compound	symmetry	system	method	remark	result
Zn2Mg4Al3	P3m1	-	ML-r²SCAN	-	product of resistivity and electron mean free path along the least favourable axis 12.0 ×10⁻¹⁶ Ω m²
BaNd2Ga2O7	Cc	Nd vacancy, in the growth that favours it most	ML-r²SCAN with HSE06 band edges	further charges may be stable	formation energy at the VBM for charge state 0 5.42 eV
Ag9NiGa2Sc12	P4/mmm, tetragonal	-	ML-r²SCAN	-	N(E_F) including spin-orbit coupling 0.67 per eV per atom
Ba(110) on PtCoO2(11−20) (delafossite structure)	-	-	ML-r²SCAN+rVV10	this method failed a lab check	work of adhesion W_ad (at most 2γ_metal) 0.84 J/m2